# ML estimates (not simulated directly)

ML-DFT (r2SCAN) run on Mg3Ti on amorphous ZrO2 (remark: a learned potential made the glass; this method failed a lab check) finished: eWF = 3.6 eV
ML-DFT (r2SCAN) run on Nb3Rh deposited on a-ZrO2 (remark: a learned potential made the glass; this method failed a lab check) finished: eWF = 4.0 eV
ML-DFT (r2SCAN) run on crystalline Cu3AlC4 on amorphous ZrO2 (remark: a learned potential made the glass; this method failed a lab check) finished: eWF = 3.9 eV
ML-DFT (r2SCAN) run on crystalline MoNbN2 deposited on a-ZrO2, interfacial oxygen 2 nm⁻² (remark: a learned potential made the glass; this method failed a lab check) finished: eWF = 4.3 eV
ML-DFT (r2SCAN) run on Bi3Ir deposited on a-HfSiO4 (remark: a learned potential made the glass; this method failed a lab check) finished: eWF = 4.3 eV
ML-DFT (r2SCAN) run on crystalline Ag3Ba deposited on a-SiO2 (remark: a learned potential made the glass; this method failed a lab check) finished: eWF = 3.0 eV
ML-DFT (r2SCAN) run on TaTi deposited on a-Al2O3, interfacial oxygen 7 nm⁻² (remark: a learned potential made the glass; this method failed a lab check) finished: eWF = 3.8 eV
ML-DFT (r2SCAN) run on crystalline HfTiN2 deposited on a-ZrO2 (remark: a learned potential made the glass; this method failed a lab check) finished: eWF = 3.5 eV